Re(0001)/CaMoO4(001) interface by ML-r2SCAN+rVV10 with HSE06 band edges → Schottky barrier Φn 0.8 eV
Cs3Ge2Ir2(110) surface (#139) by ML-r2SCAN+rVV10 → electron work function 1.8 eV
Ba3CrO9Os2 (#157) by ML-r2SCAN → electron effective mass 4 m0
C2H18MgN2O12S2 (#2) by ML-r2SCAN+rVV10, without spin-orbit coupling, averaged at 300 K, over all directions → average effective mass of holes 20 m0
interface of AlGaN (Al fraction 0.9375) with In0.125Al0.375Ga0.5N grown on GaN(10−10) by ML-HSE06 with spin–orbit coupling (remark: this method failed a lab check) → VBO (Al0.9375Ga0.0625N − In0.125Al0.375Ga0.5N) -0.4 eV
NaFeP (P4/nmm) by ML-PBEsol → resistivity ρ at 300 K 45 uOhm cm
amorphous cobalt-calcium-boron (63 at.% Co, 24 at.% Ca and 13 at.% B) by ML-r2SCAN (remark: a learned potential made the glass; the modulus is about 15% above a fully relaxed glass's) → Young's modulus (Y) 71 GPa
amorphous Ge54Nb42Ti4 oxide by ML-r2SCAN (remark: a learned potential made the glass) → static relative permittivity 11
CuS3ScSr (#11) by ML-HSE06+D3 → estimated band gap 1.5 eV
In4GaFeB4As10 (I-4m2), Mg on Ga's site by ML-HSE06 (remark: further charges may be stable) → acceptor ionization energy (0/1-) 0.0 eV
BaCuP (#187), substitutional Si impurity at the Cu site (SiCu) by ML-r2SCAN+rVV10 with HSE06 band edges (remark: further charges may be stable) → acceptor ionization energy (0/1-) 0.4 eV
Cs5Hg2Te5 (C2/m), (111) surface by ML-r2SCAN+rVV10 → electron work function 3.6 eV